# Surrogate-model predictions for possibly hypothetical materials

With ML-r2SCAN, we obtain for Mg2ScTaO6 in R3 a max. thickness-mode k² of 1.5 %.

Calculations on CdZn4S5 in P3m1 with ML-r2SCAN yield a max. thickness-mode k² of 0.8 %.

With ML-r2SCAN, we obtain for KNaSi2O5 in P2_1 a max. thickness-mode k² of 2.7 %.

Calculations on Na5La4Ge4O16F in I-4 with ML-r2SCAN yield a max. thickness-mode k² of 0.2 %.

Calculations on Sr2Nb3VO12 in P312 with ML-r2SCAN yield a max. thickness-mode k² of 0.4 %.

With ML-r2SCAN+U and HSE06, we obtain for CaMn2SnO6 in R3 a max. thickness-mode k² of 2.2 %.

Calculations on Fr4BaSi2Se6 in C2 with ML-r2SCAN yield a max. thickness-mode k² of 0.3 %.

With ML-r2SCAN, we obtain for Na5Nd4Ti4O16F in I-4 a max. thickness-mode k² of 0.3 %.